- TaO₂(110) grown on Cu₂HgSiTe₄(001): ML-r2SCAN+rVV10 (remark: this method failed a lab check) work of separation per unit area 0.58 J/m²
- PdCo₈Ta₃ (space group P-3m1): ML-r2SCAN predicted VBM–CBM gap 0.00 eV
- monolayer PtS₂ on a RhTe₂ electrode: ML-r2SCAN+rVV10 with HSE06 band edges (remark: this method failed a lab check) Schottky barrier height for electrons 0.88 eV
- Sn(100) coating on CaTiO₃(001): ML-r2SCAN+rVV10 with HSE06 band edges Schottky barrier height for electrons 0.19 eV
- As₂₉Ge₃₅S₃₆ glass: an ML model of a learned potential ρ_mass 3.85 g/cm^3
- monolayer MoSi₂N₄ on a Zn(10-10) electrode: ML-r2SCAN+rVV10 ideal work of separation (unrelaxed) 0.34 J/m²
- Ba₂Zn₃Ga₂ (space group C2/m): ML-r2SCAN free-carrier plasma frequency 3.50 eV
- AsAlSe₂ (001) (space group P-1): ML-r2SCAN E_vac − EF 5.16 eV
- Ti₀.₇₆Si₀.₂₄O₂ glass: ML-r2SCAN+rVV10 (remark: a learned potential made the glass) mass density ρm 3.42 g/cm^3
- junction between CaHfO₃ and LaLuO₃ on KNbO₃(001): an ML model of a dielectric-dependent hybrid + spin-orbit coupling (remark: this method failed a lab check) VBM of CaHfO₃ relative to LaLuO₃ -0.92 eV
- junction between Zn₀.₆₂₅Cd₀.₃₇₅Se and MgS₀.₄₃₇₅Se₀.₅₆₂₅ on ZnTe(001): ML-HSE06 + spin-orbit coupling (remark: this method failed a lab check) VBM of Zn₀.₆₂₅Cd₀.₃₇₅Se relative to MgS₀.₄₃₇₅Se₀.₅₆₂₅ 1.00 eV
- LaPdSe₂ (space group P4/nmm), Pd and Se on each other's sites, charge: 0: ML-r2SCAN+rVV10 ΔE for site exchange of a nearby atom pair 2.07 eV